Learned estimates of DFT results for real and hypothetical materials

Q: What does ML-DFT-r2SCAN give for the (112) facet of zirconium trialuminide (ZrAl3) in #139?
A: The E_ads(O) from r2SCAN is -2.0 eV.

Task: estimate the ML-DFT-r2SCAN result for SrRe2Al5 in #71.
Answer: shear modulus of elasticity 50 GPa

Q: What does ML-r2SCAN+rVV10 give for a film of Y (0001) on BaO-ended BaSnO3 (001) (cubic perovskite type) (remark: this method failed a lab check)?
A: The ideal work of separation is 1.5 J/m².

Task: estimate the ML-DFT-r2SCAN result for YGe on AlN(10-10).
Answer: specific interfacial energy 1.7 J/m²

Q: What does ML-DFT-r2SCAN give for TiRu2Te in #225?
A: The bulk elastic modulus is 203 GPa.

Q: What does ML-DFT-r2SCAN give for Sr2AuTaO6 in #11?
A: The formation enthalpy is -2.5 eV atom⁻¹.

Q: What does ML-HSE06+SOC give for the interface of In0.375Ga0.625As0.8125Sb0.1875 with HgxZn1−xSe (x = 0.5) (substrate: GaAs0.5Sb0.5(001)) (remark: this method failed a lab check)?
A: The E_c(Hg0.5Zn0.5Se) - E_c(In0.375Ga0.625As0.8125Sb0.1875) is -0.3 eV.

Q: What does ML-r2SCAN+rVV10 give for a film of K (110) on Ta2O5 (110) (B-type pentoxide type) (remark: this method failed a lab check)?
A: The ideal work of separation is 1.0 J/m².

Q: What does ML-r2SCAN+rVV10 give for monolayer ZrSe2 on Os(0001)?
A: The unrelaxed W_sep is 1.5 J/m².

Q: What does ML-r2SCAN+rVV10 give for Si23In17.4O34.6N25 glass (remark: a learned potential made the glass)?
A: The modulus of elasticity is 124 GPa.

Q: What does ML-DFT-r2SCAN give for Au9Ag2Al in #123?
A: The formation enthalpy is -0.1 eV atom⁻¹.

Task: estimate the ML-r2SCAN+rVV10 with HSE06 band edges result for InAs (110) (F-43m) covered by HfGeTe4 (010) (Cmc2_1).
Answer: E_v(HfGeTe4) - E_v(InAs) 0.3 eV

Task: estimate the ML-DFT-r2SCAN result for Ba5SrAu5 in C2/m.
Answer: formation enthalpy -0.7 eV atom⁻¹

Task: estimate the ML-r2SCAN with HSE06 band edges result for an Ir substitutional on Zn in Hg2ZnS3 in #36 (remark: further charges may be stable).
Answer: E(+/0) - E_VBM 1.1 eV

Task: estimate the ML-DFT-r2SCAN result for Sr6SeS5 in #12.
Answer: high-frequency dielectric constant ε_∞ 4.4

Task: estimate the ML-DFT-r2SCAN result for Cr11Pd12Cu6 in #225.
Answer: plasma energy ħω_p 2.4 eV